Surrogate-model predictions

With ML-HSE06, we obtain for the Al_Ga-Si_As complex in zinc-blende GaAs (F-43m) a binding energy (positive if they attract) (Fermi level at the valence band's top) of -0.09 eV.

Calculations on Ta in place of one Al atom beside C replacing an Al atom in alpha-Al2O3 with ML-predicted HSE06 yield a fixed-charge binding energy (q = -2) of 3.54 eV.

Calculations on I on O's site next to P on O's site in rutile (TiO2) with ML-estimated HSE06 yield a pair binding energy at total charge +2 of 0.34 eV.

With ML-predicted HSE06, we obtain for the Ag_Zr-N_O pair in monoclinic ZrO2 a fixed-charge binding energy for Ag_Zr(-1) + N_O(+4) → Ag_Zr–N_O(+3) of 2.78 eV.

Calculations on one Pd atom in place of a host Si atom in the first coordination shell of one Na atom in an interstitial position in Si-I with ML-HSE06 yield a fixed-charge binding energy (q = +1) of 0.24 eV.

With ML-HSE06, we obtain for boron at a zirconium site paired with an yttrium atom occupying a zirconium site in Hf0.5Zr0.5O2 in hafnia's polar orthorhombic form, with Hf and Zr in alternate (001) planes a binding energy for E_F pinned at mid-gap of 0.19 eV.

With surrogate HSE06, we obtain for La at a site normally held by Ga next to As on the Ga sublattice in wurtzite GaN (P63mc) an association energy for As_Ga(+2) + La_Ga(0) → As_Ga–La_Ga(+2) of 0.32 eV.

With ML-HSE06, we obtain for a nearest-neighbor pair of an extra, interstitial fluorine atom and an extra, interstitial copper atom in monoclinic HfO2 a binding energy of the complex formed via Cu_i(+2) + F_i(0) → Cu_i–F_i(+2) of 0.57 eV.

With ML-predicted HSE06, we obtain for Zn on B's site next to interstitial H in zinc-blende BAs a binding energy of the -2 complex of -0.4 eV.

With ML-HSE06, we obtain for a complex of Hf on the Ga site and Re replacing a Ga atom in β-Ga2O3 (C2/m) a binding energy of the +4 complex of -1.07 eV.

With ML-HSE06, we obtain for the nearest-neighbour pair of interstitial O and Mn at an interstitial site in InGaZnO4 (P2/m) (an ordered alloy) a binding energy of the neutral pair of 1.63 eV.

With estimated HSE06, we obtain for a complex of the Fe_i defect and Ge substituting for Si at nearest-neighbour separation in 4H-SiC a pair binding energy (Ge_Si(0) + Fe_i(+1) → Ge_Si–Fe_i(+1)) of -0.06 eV.

With estimated HSE06, we obtain for the Fe_i defect in the first coordination shell of Re at a site normally held by Mo in 2H-MoS2 (P63/mmc) an energy gain upon Re_Mo(+1) + Fe_i(+1) → Re_Mo–Fe_i(+2) of -0.39 eV.

Calculations on the S_O-Sr_Zn pair in wurtzite ZnO with estimated HSE06 yield a binding energy evaluated at the valence band's top of 0.34 eV.

Calculations on Re at a site normally held by In paired with an interstitial Cl atom at nearest-neighbour distance in cubic InP (F-43m) with ML-HSE06 yield a neutral complex dissociation energy of 1.15 eV.

Calculations on Fe on Al's site next to Si on N's site in wurtzite AlN (P63mc) with ML-HSE06 yield a binding energy (positive if they attract) (Fe_Al(0) + Si_N(0) → Fe_Al–Si_N(0)) of 1.32 eV.

Calculations on substitutional vanadium on the germanium site complexed with substitutional sodium on the silicon site in zinc-blende SiGe (F$\bar{4}$3m, #216) (long-range-ordered alloy) with ML-HSE06 yield an E$_{bind}$ (neutral pair from neutral constituents, > 0 is attractive) of 1.97 eV.

Calculations on C on the S sublattice next to Ga occupying one W site in bulk 2H-WS2 with ML-HSE06 yield a defect-pair binding energy for C_S(-1) + Ga_W(-1) → C_S–Ga_W(-2) of 0.04 eV.

Calculations on B on N's site next to Y on B's site in hexagonal BN with ML-estimated HSE06 yield a complex binding energy, B_N(+1) + Y_B(+1) → B_N–Y_B(+2) of 2.63 eV.

Calculations on the nearest-neighbour configuration of a single As atom replacing C and an extra O atom between lattice sites in C (Fd-3m) with ML-HSE06 yield a binding energy for As_C(+1) + O_i(0) → As_C–O_i(+1) of -0.16 eV.

With ML-predicted HSE06, we obtain for the Fe_i defect in the first coordination shell of the Na-on-Si substitution in β-Si3N4 a charge-conserving binding energy for Na_Si(-2) + Fe_i(+1) → Na_Si–Fe_i(-1) of 2.73 eV.

With ML-estimated HSE06, we obtain for a single Lu atom replacing Y in the first coordination shell of one In atom in place of a host Y atom in cubic Y2O3 (Ia-3) a binding energy in the neutral charge state of 0.05 eV.

Calculations on P on the Te sublattice adjacent to the As-on-Te substitution in zinc-blende CdTe with surrogate HSE06 yield an energy lowering upon pairing, As_Te(-1) + P_Te(-1) → As_Te–P_Te(-2) of -0.16 eV.

Calculations on substitutional W on the Si site and a single Ti atom replacing Hf on neighbouring sites in HfSiO4 (I41/amd) with ML-estimated HSE06 yield a complex binding energy with E_F at the valence band's top of 0.07 eV.